Estimates from a network trained on simulations for materials that may not exist (not first-principles results)

According to ML-DFT-r2SCAN, the amorphous Al₂O₃–crystalline Ni₃Ti interface, interfacial oxygen 7 nm⁻² (remark: a learned potential made the glass) has a W_sep (unrelaxed) of 3.08 J/m².

According to ML-DFT-r2SCAN, the amorphous ZrO₂–crystalline AlZrN₂ interface, interfacial oxygen 7 nm⁻² (remark: a learned potential made the glass) has a W_sep (unrelaxed) of 5.12 J/m².

At the ML-DFT-r2SCAN level, the amorphous ZrO₂–crystalline VNbN₂ interface (remark: a learned potential made the glass) shows a W_sep (unrelaxed) of 2.12 J/m².

According to ML-DFT-r2SCAN, the amorphous SiO₂–Au₃Rh interface (remark: a learned potential made the glass) has a W_sep (unrelaxed) of 0.10 J/m².

At the ML-DFT-r2SCAN level, the amorphous ZrO₂–NiCd interface (remark: a learned potential made the glass) shows a W_sep (unrelaxed) of 0.65 J/m².

At the ML-DFT-r2SCAN level, the amorphous Al₂O₃–Ba₃Zr interface, interfacial oxygen 2 nm⁻² (remark: a learned potential made the glass) shows a W_sep (unrelaxed) of 2.63 J/m².

According to ML-DFT-r2SCAN, the amorphous ZrO₂–BeGa interface (remark: a learned potential made the glass) has a W_sep (unrelaxed) of 2.22 J/m².

According to ML-DFT-r2SCAN, the amorphous Al₂O₃–Hf₃Ba interface (remark: a learned potential made the glass) has a W_sep (unrelaxed) of 2.21 J/m².

At the ML-DFT-r2SCAN level, the amorphous SiO₂–IrSr interface (remark: a learned potential made the glass) shows a W_sep (unrelaxed) of 1.98 J/m².

At the ML-DFT-r2SCAN level, the amorphous HfO₂–YZr interface (remark: a learned potential made the glass) shows a W_sep (unrelaxed) of 3.63 J/m².

At the ML-DFT-r2SCAN level, the amorphous Al₂O₃–Ir₃Al interface, interfacial oxygen 4.5 nm⁻² (remark: a learned potential made the glass) shows a W_sep (unrelaxed) of 2.58 J/m².

At the ML-DFT-r2SCAN level, the amorphous HfO₂–crystalline Rh₃AlN₄ interface (remark: a learned potential made the glass) shows a W_sep (unrelaxed) of 2.20 J/m².